Estimates for ideal, clean interfaces

* F-43m InAs(100) on Pna21 ZnCl2(010): surrogate r²SCAN+rVV10 work of separation 0.9 J/m2
* orthorhombic AlGaN2(010) [wurtzite (10-10)]/trigonal CaZn2P2(10-11) interface: surrogate r²SCAN+rVV10 work of separation 1.1 J/m2
* rhombohedral GeTe(11-20)/cubic Ag3PO4(110) interface: surrogate r²SCAN+rVV10 work of separation 0.9 J/m2
* orthorhombic Cu2SnTe3(010)/hexagonal GaS(0001) interface: surrogate r²SCAN+rVV10 (remark: this method failed a lab check: work of separation) work of separation 0.2 J/m2